# Neural-network predictions for possibly hypothetical materials

[ML-r²SCAN+rVV10 and r²SCAN] KLiMnS2 (#119): maximum shear piezoelectric response d_shear = 8.7 pC/N
[ML-r²SCAN] K2Ba2(CO3)3 (#199): maximum shear piezoelectric response d_shear = 4.0 pC/N
[ML-r²SCAN] Tl(ClO3)3 (P63): maximum shear piezoelectric response d_shear = 21.2 pC/N
[ML-r²SCAN] CTiO4 (#18): maximum shear piezoelectric response d_shear = 6.8 pC/N
[ML-PBEsol+U] GaSnSbO6 (#102): maximum shear piezoelectric response d_shear = 0.54 pC/N
[ML-r²SCAN+rVV10 and r²SCAN] LaInSeTe (P-6m2): maximum shear piezoelectric response d_shear = 9.9 pC/N
[ML-r²SCAN+rVV10 and r²SCAN] Sr2BiGaSe5 (#36): maximum shear piezoelectric response d_shear = 11.6 pC/N
[ML-r²SCAN] Mn2Ge3As3 (#5): maximum shear piezoelectric response d_shear = 5.1 pC/N
[ML-r²SCAN+rVV10 and r²SCAN] In4SnSe7 (#7): maximum shear piezoelectric response d_shear = 17.4 pC/N
[ML-r²SCAN+rVV10 and r²SCAN] Be3CdO4 (#215): maximum shear piezoelectric response d_shear = 7.6 pC/N
[ML-r²SCAN] Y2ScAlS6 (R3): maximum shear piezoelectric response d_shear = 9.1 pC/N